Surrogate-model predictions

At the surrogate r2SCAN+rVV10 level, Pm-3n Nb3Au(111) on P63/mcm Ti5Si3(0001) shows a work of separation of 4.45 J/m².
At the surrogate r2SCAN+rVV10 level, bcc Ta(100) on a tetragonal Pd₄S(110) substrate shows a work of separation of 5.21 J/m².